Estimates for ideal, clean interfaces

crystal; method; remark; W_sep [J/m2]
Co(0001)/MoO2(010); estimated r²SCAN+rVV10; this method has passed no lab check, and failed one on pairs that react; 2
film of ThTe(100) on LuIr2(100); estimated r²SCAN+rVV10; -; 4.56
film of W2B(101) on Pd(100); estimated r²SCAN+rVV10; -; 5.14
Pnma Sr2Ge(001) on I-42m Cu2ZnGeS4(001); estimated r²SCAN+rVV10; -; 1.2